Estimates, from a fitted model

# ML-estimated point of fusion [kelvin]; ML-estimated shear modulus [gigapascals]; ML-estimated highest phonon frequency [THz]
Li6MnGe3Bi2Se13: 960 16.4 10.4
Ba4PdO6: 1800 39.2 15.4
AlI2F13: 400 11.4 22.4
Ca3Pd2: 1100 19.0 6.21
HfGd2: 1600 28.2 3.75
Rb6Br4O2: 810 7.2 10.1
BaGa2TiO6: 1700 60 25.0
Sc2Si0.8Ge0.2O5: 2100 72 30.2
BeO2: 1200 98 35.3
Er2Al: 1300 32.3 7.13
Sb4S5: 830 14.9 9.74
BaZn11: 1000 44.3 6.91
FZr: 1600 46.7 10.7
Cs2NaSb (P63/mmc, hexagonal): 810 5.8 5.61
Li5Fe2: 670 11.3 12.1
CdNi2Se4: 1000 23.8 7.56